crystal & symmetry & method & remark & minimum phonon thermal conductivity [W/mK] \\
\hline
Ti4SiC2Au & #187 & ML-DFT-r2SCAN & probably metallic, and in good metals electrons carry most of the heat & 1.4 \\